Estimates, from a fitted model

yeah LaZn0.08Sb1.92Pd2 [P4/nmm] has an ML-estimated lattice constant a of 4.790 Å
The ML-estimated bulk modulus of Mn0.3Mg2.7Sb1.4925Bi0.4975Te0.01 is roughly 44.5 gigapascals.
Parameter used for RbDy2HBrCl7 — ML-estimated formation enthalpy: -2.2 eV per atom
The ML-estimated band gap of Al0.73In0.27N (space group P63mc) is on the order of 4.35 electron volts.